# A fitted model's guesses

Within ML-r2SCAN+rVV10, Na2ZnSnGe2S14 [R-3] is found to have a hole mass of 3 m_e.
Within ML-r2SCAN, Na<sub>3</sub>In<sub>3</sub>PdO<sub>8</sub> [R-3m] is found to have an electron effective mass of 0.9 electron masses.
Within ML-r2SCAN+rVV10, amorphous Ti70Sn16Ga9Zn5 oxide (remark: a learned potential made the glass) is found to have a formation energy of -2.9 eV/atom.
A lithium interstitial in stannic oxide [P4<sub>2</sub>/mnm] (in the growth environment that most promotes this defect) was studied in ML-r2SCAN with HSE06 band edges (remark: further charges may be stable), where its formation energy with Fermi level in mid gap equals -0.8 eV.
Within ML-r2SCAN+rVV10 with HSE06 band edges, a Ba(110) coating on MgF<sub>2</sub>(101) is found to have an electron barrier of 1.4 eV.
a SnB<sub>4</sub>Se<sub>7</sub>(010) slab [Pmn2<sub>1</sub>] (from the bulk band edges) was studied in ML-HSE06, where its ionization energy equals 5.3 eV.
Within ML-r2SCAN+rVV10, trigonal Sb<sub>2</sub>Te(0001) grown on tetragonal ZrO<sub>2</sub>(001) (remark: this method failed a lab check) is found to have a work of separation of 0.3 J/m².
glassy Ge<sub>14</sub>Ti<sub>12</sub>Si<sub>7.3</sub>O<sub>66.7</sub> was studied in ML-r2SCAN with HSE06's shift (remark: a learned potential made the glass; this method failed a lab check), where its estimated Tauc gap equals 4.7 eV.